# Estimates from a network trained on simulations for real and hypothetical materials (not simulated directly)

| formula | space group | method | static relative permittivity |
|---|---|---|---|
| orthorhombic Al2GeO4 | Ama2 | ML-r2SCAN and HSE06 | 6.9 |
| trigonal Zn3TeSe2 | P3m1 | ML-r²SCAN | 9.9 |
| Y3AlN4 | R-3m | ML-r²SCAN | 47.6 |
| monoclinic Sr18Nb3Bi5O34 | Cc | ML-r²SCAN | 23.2 |
| rhombohedral Co2As2O7 (cobalt pyroarsenate) | R-3m | ML-r2SCAN+U and HSE06 | 8.6 |
| orthorhombic Cs2WS4 (cesium tetrathiotungstate) | Pnma | ML-r2SCAN and r2SCAN+rVV10 | 6.37 |
| monoclinic RbMgBe3F9 | P21/m | ML-r²SCAN | 4.77 |
| monoclinic WPO4 | C2/m | ML-r2SCAN+U, with HSE06's ε∞ | 7.2 |